Learned estimates of DFT results for real and hypothetical materials (not simulated directly):

formula & functional & remark & predicted Tauc gap [eV] \\
\hline
amorphous Y42Zr31Nb16Hf11 oxide & ML-r²SCAN with HSE06's shift & a learned potential made the glass; this method failed a lab check & 4.6 \\